Calculated results with some random noise added

formula; case; theory; remark; energy of the -1/-4 transition above the valence band top [eV]
monoclinic HfO2; vacancy left by a missing Hf atom adjacent to the Zr-on-Hf substitution; approximate HSE06; "the host may rearrange around Zr_Hf–v_Hf(-1); Zr_Hf–v_Hf(-4) may not be converged"; 2.39